Estimated by a model fitted to DFT

VNi3(101) [I4/mmm]/YGa2(10-11) [P6/mmm] stack; estimated r2SCAN+rVV10; work of separation 3.77 J/m²
ScGe(111) [Cmcm]/ZrNi3(0001) [P63/mmc] stack; estimated r2SCAN+rVV10; work of separation 2.8 J/m²
Ca2Nb2O7(110) [Fd-3m]/InNbO4(110) [P2/c] stack; estimated r2SCAN+rVV10; work of separation 1.23 J/m²
P63/m Nb3S4(10-10) on Pm-3m TmIn3(110); estimated r2SCAN+rVV10; work of separation 1.82 J/m²
Au(110) [Fm-3m]/CsPbBr3(100) [Pm-3m] stack; estimated r2SCAN+rVV10 (remark: this method failed a lab check: work of separation); work of separation 0.74 J/m²
Re(0001) [P63/mmc]/Fe(110) [Im-3m] stack; estimated r2SCAN+rVV10; work of separation 5.43 J/m²
I-42d AgGaS2(110) on Cmcm BaCu4S3(010); estimated r2SCAN+rVV10; work of separation 0.5 J/m²
AcH2(111) [Fm-3m]/WN(10-10) [P-6m2] stack; estimated r2SCAN+rVV10; work of separation 2.25 J/m²
MnGa(001) [P4/mmm]/WC(10-10) [P-6m2] stack; estimated r2SCAN+rVV10; work of separation 4.68 J/m²
TaIrTe4(001) [Pmn21]/Cd2GeAs4(100) [Pnma] stack; estimated r2SCAN+rVV10 (remark: this method failed a lab check: work of separation); work of separation 0.48 J/m²
Zn(0001) on a Sn-terminated Zr2SnC(0001) (211 MAX type) substrate; estimated r2SCAN+rVV10 (remark: this method has passed no lab check, and failed one on pairs that react); work of separation 1.39 J/m²
P63/mmc Ti3SiC2(0001) on P-3m1 SnS2(0001); estimated r2SCAN+rVV10 (remark: this method failed a lab check: work of separation); work of separation 3.95 J/m²